Throughout this document, values are a machine-learned model's estimates of what the named functional would produce, not calculations or measurements. Some random noise has been added.

Note on CuZn(110) on Mg-ended KMgF3(001) (cubic perovskite structure) with 7.4e14 F atoms per square centimetre where the two meet (remark: this method failed a lab check: a work of adhesion's change between two substrates): work of adhesion (energy per area to part the interface into relaxed surfaces, leaving the impurity where the energy is lower) with ML-predicted r2SCAN+rVV10 is 0.47 J/m2.
Q: What is the ML-predicted r2SCAN relaxed work of separation for the Sn(100)-on-rhombohedral trifluoride-type AlF3(01-12) interface carrying S at a coverage of 0.20 ML (remark: not checked against measurements)? A: about 0.3 J/m2.
With exchange and correlation described by ML-predicted r2SCAN, the relaxed separation work for Cr(110) on Ta2C(01-11) (anti-CdI2 structure) with H at a dose of 8.0e14 cm^-2 where the two meet (remark: not checked against measurements) is about 3.4 J/m2.
For the Ru(0001)/Zr-ended CaZrO3(010) (orthorhombic perovskite structure) interface with C at an areal density of 12.5 nm^-2 (remark: this method failed a lab check: a work of adhesion's change between two substrates), we find the ML-predicted r2SCAN+rVV10 interfacial work of separation to be 1.86 J/m².
If you need the relaxed work of separation (impurity left on the energetically preferred surface) for a film of Ta(110) on HfO2(001) (tetragonal zirconia structure) with an amount of C equivalent to 0.40 ML at the interface (remark: not checked against measurements), ML-predicted r2SCAN gives 1.36 J/m².
Going by ML-predicted r2SCAN+rVV10, the impurity-modified work of separation for the W(110)/PtSi(111) (MnP structure) interface with N at 9.0 atoms per nm² (remark: this method has passed no lab check, and failed one on pairs that react) should be about 2.18 J/m2.
For the Au(111)/Co-ended FeSi-type CoSi(111) junction incorporating 8.0e14 atoms/cm² of C (remark: not checked against measurements), the relaxed film-substrate work of separation at the ML-predicted r2SCAN level of theory is about 1.1 J/m2.
Note on a film of Au(111) on Pd-ended PdCoO2(0001) (delafossite structure) with 8.3e14 atoms/cm² of N at the interface (remark: this method has passed no lab check, and failed one on pairs that react): relaxed work of separation (cost per unit area of detaching the film, with the impurity on the more favourable face) with ML-predicted r2SCAN+rVV10 is 1.2 J/m².
The entry for the interface between K(110) and Hf-ended aluminium diboride-type HfB2(0001) containing a sheet density of 5.4e14 Cr atoms per cm² (remark: this method has passed no lab check, and failed one on pairs that react) records the ML-predicted r2SCAN+rVV10 relaxed work of separation as 0.8 J/m2.
The ML-predicted r2SCAN number for the relaxed film-substrate work of separation of the Sb(0001)/RuB2(110) (ruthenium diboride structure) boundary decorated with B at a dose of 5.3e14 cm^-2 (remark: not checked against measurements) is 0.66 J/m2.
